# Properties predicted by machine learning for real and hypothetical materials

Cu2Rh3Ir3B4 (Cm, No. 8) by ML-DFT-r2SCAN -> DOS at E_F 0.405 per eV per atom
BaAu11In (C2/m, No. 12) by ML-DFT-r2SCAN -> DOS at E_F 0.251 per eV per atom
Ca8Pd2Sn (C2/m, No. 12) by ML-DFT-r2SCAN -> DOS at E_F 0.509 per eV per atom
Mn3Rh12Ru (P4/mmm, No. 123) by ML-DFT-r2SCAN -> DOS at E_F 1.01 per eV per atom